Estimates for ideal, clean interfaces

{"formula": "fcc Pt (100) on top of tetragonal MoO₂ (101)", "xc": "surrogate r2SCAN+rVV10", "work of separation (WoS) [J m-2]": 2.57}
{"formula": "orthorhombic CuTe (001) on top of orthorhombic InGaN₂ (010) [wurtzite (10-10)]", "xc": "surrogate r2SCAN+rVV10", "remark": "this method failed a lab check: work of separation", "work of separation (WoS) [J m-2]": 0.57}
{"formula": "L10 MnPt (001) on top of tetragonal Sr₂TiO₄ (001)", "xc": "surrogate r2SCAN+rVV10", "remark": "this method failed a lab check: work of separation", "work of separation (WoS) [J m-2]": 1.44}
{"formula": "I4/mmm In(001) on P42/mnm ZnF2(100)", "xc": "surrogate r2SCAN+rVV10", "remark": "this method failed a lab check: work of separation", "work of separation (WoS) [J m-2]": 0.4}
{"formula": "rhombohedral Bi₃Se₄ (0001) on top of hexagonal WB₂ (0001)", "xc": "surrogate r2SCAN+rVV10", "work of separation (WoS) [J m-2]": 3.22}
{"formula": "hexagonal MoC (101̄0) on top of monoclinic Pd₇Se₂ (001)", "xc": "surrogate r2SCAN+rVV10", "work of separation (WoS) [J m-2]": 3.22}
{"formula": "β-Ta₂N (0001) on top of monoclinic TaSb₂ (001)", "xc": "surrogate r2SCAN+rVV10", "work of separation (WoS) [J m-2]": 4.37}
{"formula": "orthorhombic MoP₂ (010) on top of cubic TmAu (100)", "xc": "surrogate r2SCAN+rVV10", "work of separation (WoS) [J m-2]": 3}